Surrogate-model predictions

{"formula": "SrPd2(100)/NbP(001) interface", "xc": "surrogate r²SCAN+rVV10", "interfacial work of separation [J m-2]": 2.9}
{"formula": "P-62m TaN(10-11) on P-421c Pd4S(001)", "xc": "surrogate r²SCAN+rVV10", "interfacial work of separation [J m-2]": 3.3}
{"formula": "P63/mmc Pr(0001) on Pm-3m ZrRh3(110)", "xc": "surrogate r²SCAN+rVV10", "interfacial work of separation [J m-2]": 4}
{"formula": "Ti6O(0001)/TaSb2(001) interface", "xc": "surrogate r²SCAN+rVV10", "interfacial work of separation [J m-2]": 3.9}
{"formula": "LuRh2(100)/β-W(111) interface", "xc": "surrogate r²SCAN+rVV10", "interfacial work of separation [J m-2]": 5.3}
{"formula": "Zr(0001)/WC(10-10) interface", "xc": "surrogate r²SCAN+rVV10", "interfacial work of separation [J m-2]": 5.5}
{"formula": "CoSn2(100)/ZrIr3(111) interface", "xc": "surrogate r²SCAN+rVV10", "interfacial work of separation [J m-2]": 2.7}
{"formula": "Immm Sr2PdO3(001) on I4/m Ga2Te5(121)", "xc": "surrogate r²SCAN+rVV10", "interfacial work of separation [J m-2]": 0.6}
{"formula": "Ru2Si(001)/BaCu2Se2(100) interface", "xc": "surrogate r²SCAN+rVV10", "remark": "this method failed a lab check: work of separation", "interfacial work of separation [J m-2]": 2.6}
{"formula": "Im-3m K(111) on R-3m RbLuO2(10-14)", "xc": "surrogate r²SCAN+rVV10", "remark": "this method failed a lab check: work of separation", "interfacial work of separation [J m-2]": 0.2}
{"formula": "C2/m Ni3Sn4(100) on Fd-3m MgAl2O4(100)", "xc": "surrogate r²SCAN+rVV10", "remark": "this method failed a lab check: work of separation", "interfacial work of separation [J m-2]": 1.4}
{"formula": "Al(110)/CuAl2(211) interface", "xc": "surrogate r²SCAN+rVV10", "interfacial work of separation [J m-2]": 2}
{"formula": "RbAlF4(100)/K2PdCl4(111) interface", "xc": "surrogate r²SCAN+rVV10", "interfacial work of separation [J m-2]": 0.4}
{"formula": "NbB(010)/LaMg(100) interface", "xc": "surrogate r²SCAN+rVV10", "interfacial work of separation [J m-2]": 2.7}
{"formula": "VTc(100)/Li3NbO4(100) interface", "xc": "surrogate r²SCAN+rVV10", "remark": "this method failed a lab check: work of separation", "interfacial work of separation [J m-2]": 3.3}
{"formula": "ThCl4(001)/AuI(001) interface", "xc": "surrogate r²SCAN+rVV10", "interfacial work of separation [J m-2]": 0.2}